Q: What does an ML model of a dielectric-dependent hybrid + spin-orbit coupling give for the β-AlIn₀.₂₅Ga₀.₇₅O₃/β-AlGaO₃ heterojunction, strained to β-AlIn₀.₂₅Ga₀.₇₅O₃ (2̄01) (remark: this method failed a lab check)?
A: The CBM of β-AlGaO₃ relative to β-AlIn₀.₂₅Ga₀.₇₅O₃ is 0.19 eV.

Q: What does ML-r2SCAN+rVV10 give for AlZn16CrSnS20 in P-1?
A: The α_V/3 at 300 K is 7.6 ppm/K.

Task: estimate the ML-rev-vdW-DF2 result for monoclinic CuTi₃S₆ in Cm, No. 8.
Answer: estimated band gap 0.00 eV

Task: estimate the ML-r2SCAN meta-GGA result for monoclinic InGaTeS₂ in C2/c, No. 15.
Answer: shear modulus G 17.3 GPa